Machine-learning estimates, not calculations

cubic ZrMo2(110)/face-centered cubic Pb(111) by estimated r2SCAN+rVV10 -> work of separation 2.5 J/m²
Fm-3m ThN(100) on P63/m Ti3Se4(10-10) by estimated r2SCAN+rVV10 -> work of separation 1.6 J/m²
hexagonal TaB2(0001)/orthorhombic LaScO3(100) by estimated r2SCAN+rVV10 (remark: this method failed a lab check: work of separation) -> work of separation 2.1 J/m²
P4/mmm TiAl(101) on R-3 BaSnF6(11-20) by estimated r2SCAN+rVV10 (remark: this method failed a lab check: work of separation) -> work of separation 1.1 J/m²